| Compound | Symmetry | Case | Functional | Remark | Result |
|---|---|---|---|---|---|
| Li2Sc2UTe6 | C2/m | - | ML-r2SCAN+rVV10 | - | hole mass 2.17 m_e |
| LuGa3Ge | Cm | - | ML-r²SCAN | - | bulk modulus 76 GPa |
| LaCu4Al2 | P2/m | - | ML-r²SCAN | - | plasma frequency 4.81 eV |
| Li$_3$InSb$_2$ | Ibam | - | ML-r²SCAN | - | predicted band gap 0.20 eV |
| InGaAs$_2$ (001) covered by diyttrium carbide | - | - | ML-r2SCAN with HSE06 band edges | this method failed a lab check | electron barrier -0.43 eV |
| Cr$_4$Mg$_5$Pd | P4/mmm | - | ML-r²SCAN | - | shear modulus 40.3 GPa |
| cuprous oxide (111) (Pn$\bar{3}$m) with a scandium digermanide (021) (Cmcm) overlayer | - | - | ML-r2SCAN+rVV10 | this method failed a lab check | work of separation 1.96 J/m² |
| K$_5$BrF$_4$ | I4/m | - | ML-r2SCAN+rVV10 | - | mean electron effective mass 0.51 electron masses |
| RbMgCl$_3$ (rubidium magnesium chloride) | P6$_3$/mmc | - | ML-r2SCAN and r2SCAN+rVV10 | - | electronic permittivity 2.62 |
| amorphous Hf$_{0.46}$Te$_{0.38}$Ta$_{0.16}$O$_{2.08}$ | - | - | ML-r2SCAN with HSE06's shift | a learned potential made the glass; this method failed a lab check | predicted Tauc gap 4.06 eV |
| HgMgS (Hg content 25%)/AlGaAs (Al content 12.5%) interface (substrate: In$_{0.25}$Al$_{0.75}$As(001)) | - | - | ML-HSE06 + SOC | this method failed a lab check | hole barrier from the first layer into the second -1.73 eV |
| KNa2PaTlCuSe3 | C2 | - | ML-HSE06 | - | electronic permittivity 6.69 |
| Mg$_3$SeO$_6$ | R$\bar{3}$ | oxygen monovacancy | ML-DD-RSH-CAM | further charges may be stable | transition level above valence band (+1/0) 4.08 eV |
| Zr5Ge3 on AlP(001) | - | - | ML-r2SCAN with HSE06 band edges | this method failed a lab check | electron barrier 0.50 eV |
| HfV$_4$O$_{12}$ | P1 | - | ML-r2SCAN+U | - | mean electron effective mass 3.1 electron masses |
| MgSnP$_2$(110) | P2$_1$2$_1$2$_1$ | - | ML-r²SCAN | - | surface energy 0.75 J/m² |
| BiGeS$_4$ | P2$_1$2$_1$2 | substitutional chlorine impurity at the sulfur site | ML-DD-RSH-CAM | further charges may be stable | transition level above valence band (0/-1) 2.03 eV |
| Ru (ruthenium metal) | P6$_3$/mmc | dilute limit of Ta doping | ML-r²SCAN | - | heat of solution from its element -0.71 eV |
| Ca₃La₄AgN₃ | No. 123 | - | ML-r²SCAN | - | resistivity at 300 K 56 μΩ cm |
| amorphous Ge0.6Mg0.4O1.6 on Si3Ge | - | - | ML-r2SCAN with hybrid band edges | a learned potential made the glass; this method failed a lab check | electron barrier 0.86 eV |
| Fe$_3$GaN(310) | Pm$\bar{3}$m | - | ML-PBEsol | - | surface energy 2.08 J/m² |
| Al$_{0.6875}$Ga$_{0.3125}$As$_{0.875}$Sb$_{0.125}$/aluminum phosphide interface (substrate: GaP(110)) | - | - | ML-HSE06 + SOC | this method failed a lab check | hole barrier from the first layer into the second 1.27 eV |
| β-Al$_{0.5}$In$_{0.25}$Ga$_{1.25}$O$_3$/β-(Al$_{0.375}$Ga$_{0.625}$)$_2$O$_3$ interface (substrate: β-AlIn$_{0.5}$Ga$_{0.5}$O$_3$(010)) | - | - | an ML model of a dielectric-dependent hybrid + SOC | this method failed a lab check | electron barrier from the first layer into the second 0.50 eV |
| CrPo$_5$Pt$_3$Rh(11$\bar{2}$0) | R3m | - | ML-r²SCAN | - | work function 4.53 eV |